At the ML-DFT (r2SCAN) level, BaCeN₂ (space group R3̄m, #166) shows a rigidity modulus of 49 GPa.

At the ML-r2SCAN+rVV10 level, a neutral Sn vacancy in NiYSn2 (space group P-3m1) (Sn-rich) shows a ΔE_f of 2.1 eV.